None of the values below was calculated or measured; each is a machine-learned estimate of what the named method would yield. Some random noise has been added.

For reference, the surrogate r2SCAN+rVV10 relaxed work of separation for Bi (0001) on ZrO2 (101) (tetragonal zirconia structure) with chlorine at an areal density of 13.2 nm^-2 trapped beneath the film (remark: this method failed a lab check: a work of adhesion's change between two substrates) is 0.3 J/m^2.
Entry for Zr on Ge's site next to interstitial Cu in zinc-blende SiGe (F-43m, an ordered alloy): surrogate DFT-HSE06 binding energy (positive if they attract) (between neutral defects) = about 0.7 eV.
Surrogate DFT-HSE06 complex binding energy (positive = bound) for neutral pair from neutral constituents for interstitial Sc next to interstitial W in zinc-blende GaSb (F-43m): about 0.5 eV.
In this work, the relaxed work of separation for the Pd (111)/BaO (001) (rock salt structure) interface after the addition of 8.0 atoms of boron per square nanometre (remark: this method failed a lab check: a work of adhesion's change between two substrates) at the surrogate r2SCAN+rVV10 level is 3.1 J/m^2.
If surrogate DFT-HSE06 is used for the complex formed by H at an interstitial site and Co at an interstitial site in diamond cubic elemental silicon (Fd-3m), the resulting binding energy (positive if they attract) (between neutral defects) is 1.91 eV.
With exchange and correlation described by surrogate DFT-r2SCAN, the relaxed work of adhesion for the Sn (100)/VN (001) (rock salt structure) interface with 2.7 carbon atoms per square nanometre (remark: not checked against measurements) is about 0.79 J/m^2.
We report the surrogate DFT-r2SCAN dopant segregation energy (positive if the dopant prefers the semiconductor interior to every interface site) for interstitial niobium at an interface site in the Y2C/Si (001) stack (remark: an idealized interface) as about -2.1 eV.
Here the relaxed separation work for the Rh (111)-on-TiO2 (110) (rutile structure) interface carrying fluorine at 0.58 monolayer coverage (remark: this method failed a lab check: a work of adhesion's change between two substrates) is given by surrogate r2SCAN+rVV10 as 1.3 J/m^2.
Surrogate DFT-r2SCAN predicts the minimum segregation energy (interface minus semiconductor interior, at the most favourable site) for the Bi_Si substitutional defect at the interface of SiGe (001) with an overlayer of Ti (remark: an idealized interface) to be -1.1 eV.
Result for a film of Pt (111) on CaF2 (111) (fluorite structure) with carbon impurities at 1.3e15 cm⁻² at the interface (remark: not checked against measurements), surrogate DFT-r2SCAN level, work of adhesion (energy per area to part the interface into relaxed surfaces, leaving the impurity where the energy is lower): 0.08 J/m^2.
The relaxed interfacial work of separation that surrogate r2SCAN+rVV10 assigns to Ag (111) on Si2N2O (010) (sinoite structure) with hydrogen at a coverage of 0.83 ML trapped beneath the film (remark: this method failed its lab check) is about 0.6 J/m^2.
If you need the segregation energy (dopant energy at the best interface site minus that inside the semiconductor) for phosphorus on the Si sublattice at the plane of contact between Ni (fcc) and SiGe (110) (remark: an idealized interface), surrogate DFT-r2SCAN gives -1.1 eV.
The entry for the Cu (001)/V-terminated V2AlC (0001) (211 MAX structure) boundary decorated with an amount of nitrogen equivalent to 0.19 ML (remark: not checked against measurements) records the surrogate DFT-r2SCAN interfacial work of separation as 3.22 J/m^2.
Estimated binding energy for neutral pair from neutral constituents (isolated defects minus complex) for a complex of a calcium dopant on a zinc site and the manganese interstitial (Ca_Zn–Mn_i) in zinc monoxide (surrogate DFT-HSE06): 0.5 eV.
